Machine-learning estimates, not calculations

With ML-predicted r²SCAN+rVV10, we obtain for P-6m2 WC(11-20) on R-3m RbErO2(0001) (remark: this method failed a lab check: work of separation) an ideal work of separation (W_sep) of 0.43 J m-2.
Calculations on a dinickel germanide (001) (Pnma)/potassium tetrafluoroaluminate (001) (P4/mbm) junction with ML-predicted r²SCAN+rVV10 (remark: this method failed a lab check: work of separation) yield an ideal work of separation (W_sep) of 0.25 J m-2.
With ML-predicted r²SCAN+rVV10, we obtain for a Cu3Au(100) (Pm-3m)/aluminum(100) (Fm-3m) junction an ideal work of separation (W_sep) of 3.36 J m-2.
Calculations on a boron arsenide (111)B (F-43m)/zirconium dichloride (0001) (R3m) junction with ML-predicted r²SCAN+rVV10 yield an ideal work of separation (W_sep) of 0.34 J m-2.
Calculations on a PrHg(110) (Pm-3m)/vanadium diboride (10-12) (P6/mmm) junction with ML-predicted r²SCAN+rVV10 yield an ideal work of separation (W_sep) of 2.65 J m-2.
Calculations on an indium(110) (I4/mmm)/Co2FeAl(100) (Fm-3m) junction with ML-predicted r²SCAN+rVV10 yield an ideal work of separation (W_sep) of 2.83 J m-2.